Estimated by a model fitted to DFT

crystal & functional & remark & work of separation [J m⁻²] \\
\hline
NiB (111) on Gd$_2$BiO$_2$ (001) & surrogate r2SCAN+rVV10 & - & 2.63 \\
NdPt$_2$ (110) on Gd$_2$O$_3$ (110) & surrogate r2SCAN+rVV10 & this method failed a lab check: work of separation & 1.95 \\
Cu (111) on BaSe$_3$ (101) & surrogate r2SCAN+rVV10 & this method failed a lab check: work of separation & 1.14 \\
Fm-3m NiSi2(111) on Pm-3m SrTl(110) & surrogate r2SCAN+rVV10 & - & 1.85 \\
YGe (001) on La$_4$O$_4$Se$_3$ (100) & surrogate r2SCAN+rVV10 & this method failed a lab check: work of separation & 1.15 \\
Ta$_2$GaC (0001) on Cu$_3$Al (021) & surrogate r2SCAN+rVV10 & - & 4.17 \\
Fm-3m NiSi2(111) on P63/mmc Tl(10-11) & surrogate r2SCAN+rVV10 & - & 1.2 \\
Pm-3m RuAl(100) on P2/c MgWO4(010) & surrogate r2SCAN+rVV10 & this method failed a lab check: work of separation & 1.32 \\